Values estimated by a neural network for materials that may not exist.

We ran an ML model of the study of adsorption in HSE06 (starting from r2SCAN+rVV10's structures) on the (100) face of scandium nickel germanide Sc3NiGe2 in No. 62 and found that its ΔE_ads(CO) at the HSE06 level is -2.68 eV.
When LaIn0.5Sc0.5O3/SrGe0.5Zr0.5O3, coherently strained to (001)-oriented Ba0.5Pb0.5SnO3 is calculated with an ML model of a dielectric-dependent hybrid with spin–orbit coupling (remark: this method failed a lab check), the conduction band lineup (second layer measured from the first layer) is -0.33 eV.
We ran ML-HSE06 with spin–orbit coupling on Al0.25Ga0.75As/AlAs0.8125Sb0.1875 on AlAs0.25Sb0.75(110) (remark: this method failed a lab check) and found that its valence band lineup (first layer measured from the second layer) is 0.23 eV.
We ran ML-r2SCAN on the (001) face of La2NiCu intermetallic in No. 38 and found that its surface formation energy is 0.67 J m-2.
We ran ML-r2SCAN on YMgAlSiO6 in No. 73 and found that its electron effective mass m* is 0.52 m0.
When Al0.5Ga0.5As/Si0.5Ge0.40625Sn0.09375 on Ge(001) is calculated with ML-HSE06 with spin–orbit coupling (remark: this method failed a lab check), the conduction band lineup (second layer measured from the first layer) is -0.39 eV.
We ran ML-r2SCAN on Ta4Rh5Bi intermetallic in No. 123 and found that its estimated bandgap energy is 0.00 eV.
We ran ML-r2SCAN on Ba2FeCuW4 intermetallic in No. 38 and found that its plasma frequency ω_p is 2.51 eV.